Estimated by a model fitted to DFT

Crystal & Space group & System & Theory & Result \\
\hline
zincblende BN & - & N vacancy paired with substitutional Ga on the B site (VN–GaB) & surrogate HSE06 & binding energy of the complex for ($\mathrm{Ga_{B}}$-$\mathrm{V_{N}}$)$^{2+}$ from $\mathrm{Ga_{B}}^{0}$ + $\mathrm{V_{N}}^{2+}$ (isolated defects minus complex) 1.82 eV \\
cubic In$_{2}$O$_{3}$ & - & substitutional Y on the In site paired with substitutional Be on the In site (YIn–BeIn) & ML-predicted HSE06 & binding energy of the complex for ($\mathrm{Be_{In}}$-$\mathrm{Y_{In}}$)$^{-}$ from $\mathrm{Be_{In}}^{-}$ + $\mathrm{Y_{In}}^{0}$ (isolated defects minus complex) 0.19 eV \\
wurtzite GaN & P6$_{3}$mc, no. 186 & substitutional Ti on the Ga site paired with substitutional Lu on the Ga site (TiGa–LuGa) & ML-predicted HSE06 & binding energy of the complex for ($\mathrm{Lu_{Ga}}$-$\mathrm{Ti_{Ga}}$)$^{+}$ from $\mathrm{Lu_{Ga}}^{0}$ + $\mathrm{Ti_{Ga}}^{+}$ (isolated defects minus complex) 0.15 eV \\
monoclinic ZrO$_{2}$ & P2$_{1}$/c, no. 14 & substitutional Mg on the Zr site paired with substitutional Ba on the Zr site (MgZr–BaZr) & ML-predicted HSE06 & binding energy of the complex for ($\mathrm{Ba_{Zr}}$-$\mathrm{Mg_{Zr}}$)$^{0}$ from $\mathrm{Ba_{Zr}}^{0}$ + $\mathrm{Mg_{Zr}}^{0}$ (isolated defects minus complex) 1.62 eV \\
4H-SiC & P6$_{3}$mc, no. 186 & interstitial K atom paired with substitutional K on the Si site ($\mathrm{K_{i}}$–$\mathrm{K_{Si}}$) & ML-estimated HSE06 & binding energy of the complex for ($\mathrm{K_{Si}}$-$\mathrm{K_{i}}$)$^{0}$ from $\mathrm{K_{Si}}^{-}$ + $\mathrm{K_{i}}^{+}$ (isolated defects minus complex) 1.25 eV \\
wurtzite AlN & P63mc & Be on Al's site next to interstitial Cl & ML-estimated HSE06 & binding energy of the complex for ($\mathrm{Be_{Al}}$-$\mathrm{Cl_{i}}$)$^{2-}$ from $\mathrm{Be_{Al}}^{-}$ + $\mathrm{Cl_{i}}^{-}$ (isolated defects minus complex) 0.19 eV \\
HfO$_{2}$ & Pca2$_{1}$, no. 29 & interstitial K atom paired with substitutional F on the O site ($\mathrm{K_{i}}$–$\mathrm{F_{O}}$) & ML-predicted HSE06 & binding energy of the complex for neutral defects (isolated defects minus complex) 1.01 eV \\
β-Si$_{3}$N$_{4}$ & - & substitutional C on the Si site paired with substitutional As on the N site (CSi–AsN) & surrogate HSE06 & binding energy of the complex for ($\mathrm{As_{N}}$-$\mathrm{C_{Si}}$)$^{3+}$ from $\mathrm{As_{N}}^{2+}$ + $\mathrm{C_{Si}}^{+}$ (isolated defects minus complex) 2.65 eV \\
cubic diamond (C) & - & interstitial H atom paired with an interstitial Co atom ($\mathrm{H_{i}}$–$\mathrm{Co_{i}}$) & surrogate HSE06 & binding energy of the complex for ($\mathrm{Co_{i}}$-$\mathrm{H_{i}}$)$^{2+}$ from $\mathrm{Co_{i}}^{+}$ + $\mathrm{H_{i}}^{+}$ (isolated defects minus complex) -0.73 eV \\
InGaZnO$_{4}$ & P2/m, no. 10 & substitutional Sn on the Ga site paired with substitutional As on the O site (SnGa–AsO), an ordered alloy & estimated HSE06 & binding energy of the complex for Fermi level at the conduction band minimum (isolated defects minus complex) 0.66 eV \\
alpha-SnO & - & substitutional P on the Sn site paired with substitutional Fe on the Sn site (PSn–FeSn) & surrogate HSE06 & binding energy of the complex for neutral defects (isolated defects minus complex) 0.22 eV \\
rutile SnO2 & P42/mnm & Sb on Sn's site next to interstitial Fe & surrogate HSE06 & binding energy of the complex for Fermi level at the valence band maximum (isolated defects minus complex) -1.29 eV \\
diamond cubic Si & - & interstitial Na atom paired with an interstitial Cu atom ($\mathrm{Na_{i}}$–$\mathrm{Cu_{i}}$) & ML-estimated HSE06 & binding energy of the complex for ($\mathrm{Cu_{i}}$-$\mathrm{Na_{i}}$)$^{+}$ from $\mathrm{Cu_{i}}^{0}$ + $\mathrm{Na_{i}}^{+}$ (isolated defects minus complex) 0.18 eV \\
2H-MoS$_{2}$ & P6$_{3}$/mmc, no. 194 & interstitial Be atom paired with substitutional Se on the S site ($\mathrm{Be_{i}}$–$\mathrm{Se_{S}}$) & ML-predicted HSE06 & binding energy of the complex for neutral defects (isolated defects minus complex) 0.04 eV \\
tetragonal SrTiO$_{3}$ & I4/mcm, no. 140 & interstitial Cl atom paired with substitutional Na on the Sr site ($\mathrm{Cl_{i}}$–$\mathrm{Na_{Sr}}$) & ML-estimated HSE06 & binding energy of the complex for neutral defects (isolated defects minus complex) 1.66 eV \\
3C-GaP & - & Ga vacancy paired with substitutional Se on the P site (VGa–SeP) & surrogate HSE06 & binding energy of the complex for ($\mathrm{Se_{P}}$-$\mathrm{V_{Ga}}$)$^{2-}$ from $\mathrm{Se_{P}}^{+}$ + $\mathrm{V_{Ga}}^{3-}$ (isolated defects minus complex) 1.75 eV \\
cubic InP & F$\bar{4}$3m, no. 216 & substitutional Y on the In site paired with substitutional Cu on the In site (YIn–CuIn) & ML-HSE06 & binding energy of the complex for Fermi level in the middle of the gap (isolated defects minus complex) 0.05 eV \\
MgO & Fm$\bar{3}$m, no. 225 & interstitial Cu atom paired with substitutional Na on the Mg site ($\mathrm{Cu_{i}}$–$\mathrm{Na_{Mg}}$) & ML-estimated HSE06 & binding energy of the complex for ($\mathrm{Na_{Mg}}$-$\mathrm{Cu_{i}}$)$^{2-}$ from $\mathrm{Na_{Mg}}^{-}$ + $\mathrm{Cu_{i}}^{-}$ (isolated defects minus complex) -0.12 eV \\
C-type Sc$_{2}$O$_{3}$ & - & interstitial Ni atom paired with an interstitial Li atom ($\mathrm{Ni_{i}}$–$\mathrm{Li_{i}}$) & ML-HSE06 & binding energy of the complex for ($\mathrm{Li_{i}}$-$\mathrm{Ni_{i}}$)$^{2+}$ from $\mathrm{Li_{i}}^{+}$ + $\mathrm{Ni_{i}}^{+}$ (isolated defects minus complex) -0.18 eV \\
hexagonal La$_{2}$O$_{3}$ & P$\bar{3}$m1, no. 164 & interstitial Be atom paired with substitutional C on the La site ($\mathrm{Be_{i}}$–$\mathrm{C_{La}}$) & ML-estimated HSE06 & binding energy of the complex for ($\mathrm{C_{La}}$-$\mathrm{Be_{i}}$)$^{-}$ from $\mathrm{C_{La}}^{-}$ + $\mathrm{Be_{i}}^{0}$ (isolated defects minus complex) 2.57 eV \\
tungstenite (WS$_{2}$) & P6$_{3}$/mmc, no. 194 & substitutional K on the W site paired with substitutional I on the S site (KW–IS) & ML-estimated HSE06 & binding energy of the complex for neutral defects (isolated defects minus complex) 2.24 eV \\
zincblende AlAs & - & substitutional Ca on the Al site paired with antisite Al on the As sublattice (CaAl–AlAs) & ML-HSE06 & binding energy of the complex for ($\mathrm{Al_{As}}$-$\mathrm{Ca_{Al}}$)$^{+}$ from $\mathrm{Al_{As}}^{+}$ + $\mathrm{Ca_{Al}}^{0}$ (isolated defects minus complex) 1.45 eV \\
β-Ga$_{2}$O$_{3}$ & C2/m, no. 12 & interstitial Li atom paired with substitutional Zr on the Ga site ($\mathrm{Li_{i}}$–$\mathrm{Zr_{Ga}}$) & ML-predicted HSE06 & binding energy of the complex for neutral defects (isolated defects minus complex) -0.39 eV \\
α-quartz GeO$_{2}$ & - & substitutional Hf on the Ge site paired with substitutional C on the O site (HfGe–CO) & ML-HSE06 & binding energy of the complex for ($\mathrm{C_{O}}$-$\mathrm{Hf_{Ge}}$)$^{4+}$ from $\mathrm{C_{O}}^{3+}$ + $\mathrm{Hf_{Ge}}^{+}$ (isolated defects minus complex) 1.51 eV \\
α-quartz SiO$_{2}$ & - & interstitial K atom paired with substitutional As on the Si site ($\mathrm{K_{i}}$–$\mathrm{As_{Si}}$) & estimated HSE06 & binding energy of the complex for ($\mathrm{As_{Si}}$-$\mathrm{K_{i}}$)$^{0}$ from $\mathrm{As_{Si}}^{-}$ + $\mathrm{K_{i}}^{+}$ (isolated defects minus complex) 1.72 eV \\
2H-WSe$_{2}$ & - & substitutional In on the W site paired with substitutional Al on the W site (InW–AlW) & ML-predicted HSE06 & binding energy of the complex for ($\mathrm{Al_{W}}$-$\mathrm{In_{W}}$)$^{2-}$ from $\mathrm{Al_{W}}^{-}$ + $\mathrm{In_{W}}^{-}$ (isolated defects minus complex) -0.04 eV \\
α-Al$_{2}$O$_{3}$ & - & interstitial Co atom paired with substitutional Li on the Al site ($\mathrm{Co_{i}}$–$\mathrm{Li_{Al}}$) & estimated HSE06 & binding energy of the complex for ($\mathrm{Li_{Al}}$-$\mathrm{Co_{i}}$)$^{-}$ from $\mathrm{Li_{Al}}^{2-}$ + $\mathrm{Co_{i}}^{+}$ (isolated defects minus complex) 1.45 eV \\
hafnon (HfSiO$_{4}$) & - & substitutional Nb on the Hf site paired with substitutional B on the Si site (NbHf–BSi) & estimated HSE06 & binding energy of the complex for Fermi level at the conduction band minimum (isolated defects minus complex) -0.69 eV \\
rhombohedral perovskite LaAlO$_{3}$ & - & substitutional Sr on the La site paired with substitutional B on the Al site (SrLa–BAl) & ML-estimated HSE06 & binding energy of the complex for Fermi level in the middle of the gap (isolated defects minus complex) 0.08 eV \\
ordered Hf$_{0.5}$Zr$_{0.5}$O$_{2}$ & Pc, no. 7 & native O interstitial paired with substitutional Mn on the Hf site ($\mathrm{O_{i}}$–$\mathrm{Mn_{Hf}}$), an ordered alloy & surrogate HSE06 & binding energy of the complex for ($\mathrm{Mn_{Hf}}$-$\mathrm{O_{i}}$)$^{3+}$ from $\mathrm{Mn_{Hf}}^{+}$ + $\mathrm{O_{i}}^{2+}$ (isolated defects minus complex) 0.23 eV \\
zincblende ZnTe & - & substitutional Mo on the Zn site paired with substitutional As on the Zn site (MoZn–AsZn) & ML-HSE06 & binding energy of the complex for neutral defects (isolated defects minus complex) 0.23 eV \\
diamond-cubic Ge & Fd$\bar{3}$m, no. 227 & interstitial Na atom paired with a substitutional Si impurity ($\mathrm{Na_{i}}$–$\mathrm{Si_{Ge}}$) & surrogate HSE06 & binding energy of the complex for neutral defects (isolated defects minus complex) -0.01 eV \\